Estimates from a network trained on simulations for real and hypothetical materials (not simulated directly).

When AgMgTaO₄ (space group No. 82) is calculated with ML-DFT (r2SCAN), the elastic constant (C44) is 14 GPa.

When Ag5PTe2S4 (space group Cmmm) is calculated with ML-DFT (r2SCAN), the rms Fermi velocity is 5.7 ×10⁵ m/s.

When a H interstitial (Hᵢ) in PbTi₃O₇ (space group No. 11) is calculated with ML-DD-RSH-CAM (remark: further charges may be stable), the transition level below conduction band (+1/0) is 0.6 eV.

When BaCuAg₄ (space group No. 216) is calculated with ML-DFT (r2SCAN), the lowest plasmon is 8 eV.

We ran ML-r2SCAN + spin-orbit coupling on C₄H₁₆F₄N₂O₂Pd (space group No. 14) and found that its conduction spin splitting coefficient α is 0.000 eV Å.

We ran ML-DFT (r2SCAN) on In₃IrAu₂Al₃ (space group No. 12) and found that its rms Fermi velocity is 8 ×10⁵ m/s.

When Ba₂Si₇O₁₆ (space group No. 148) is calculated with ML-DFT (r2SCAN), the total infrared intensity is 21580 km/mol.

We ran ML-DFT (r2SCAN) on Sr₂Co₂Ag₄B₂Se₈S₃ (space group No. 160) and found that its interband ε2 (1.5 eV) is 4.9.